# ML estimates for known or invented materials (not first-principles results)

We ran ML-r2SCAN+rVV10 on amorphous Sb70Ga22Sn8 oxide (remark: a learned potential made the glass) and found that its density is 5.81 g/cm³.
When tetragonal La2MnIn8 (P4/mmm, tetragonal) is calculated with ML-DFT-r2SCAN, the plasma frequency is 3.59 eV.
We ran ML-DFT-HSE06 on La on Ca's site in CaGe2O5 (Pbam) (remark: further charges may be stable) and found that its transition level above valence band (+1/0) is 4.95 eV.
When the Ga(010)/1L-SnSe junction is calculated with ML-r2SCAN+rVV10 with HSE06 band edges (remark: this method failed a lab check), the electron barrier is 0.71 eV.